Estimates for ideal, clean interfaces

{"compound": "film of Im-3m Mo(110) on P6/mmm NdGa2(10-11)", "method": "ML-predicted r2SCAN+rVV10", "work of separation per unit area [J/m2]": 3.43}
{"compound": "Pnnm FeAs2(010) on F-43m ZnS(111)A", "method": "ML-predicted r2SCAN+rVV10", "work of separation per unit area [J/m2]": 0.8}
{"compound": "film of P4/mcc NbTe4(100) on Fm-3m CaO(100)", "method": "ML-predicted r2SCAN+rVV10", "remark": "this method failed a lab check: work of separation", "work of separation per unit area [J/m2]": 0.43}
{"compound": "film of F-43m InSb(100) on Immm Na2PtO2(010)", "method": "ML-predicted r2SCAN+rVV10", "work of separation per unit area [J/m2]": 0.76}
{"compound": "film of Im-3m W(110) on Im-3m V(100)", "method": "ML-predicted r2SCAN+rVV10", "work of separation per unit area [J/m2]": 5.05}
{"compound": "film of C2/c Pd5B2(100) on Fm-3m CeO2(110)", "method": "ML-predicted r2SCAN+rVV10", "remark": "this method failed a lab check: work of separation", "work of separation per unit area [J/m2]": 1.42}
{"compound": "film of Pm-3m PrCd(110) on I-42d CuInS2(110)", "method": "ML-predicted r2SCAN+rVV10", "remark": "this method failed a lab check: work of separation", "work of separation per unit area [J/m2]": 2}
{"compound": "film of I41md NbAs(101) on Pm-3m Ti3AlC(100)", "method": "ML-predicted r2SCAN+rVV10", "work of separation per unit area [J/m2]": 2.99}
{"compound": "film of Fd-3m LaNi2(110) on Fm-3m Ag(110)", "method": "ML-predicted r2SCAN+rVV10", "work of separation per unit area [J/m2]": 2.21}
{"compound": "film of Ti(0001) on baddeleyite-type ZrO2(−111)", "method": "ML-predicted r2SCAN+rVV10", "remark": "this method failed a lab check: a work of adhesion's change between two substrates", "interface separation energy [J/m2]": 2.57}
{"compound": "film of R-3c InF3(01-12) on P63mc GaN(10-10)", "method": "ML-predicted r2SCAN+rVV10", "work of separation per unit area [J/m2]": 1.27}
{"compound": "film of P63/mmc AuSn(10-11) on I4/mmm Y2BiO2(103)", "method": "ML-predicted r2SCAN+rVV10", "work of separation per unit area [J/m2]": 1.12}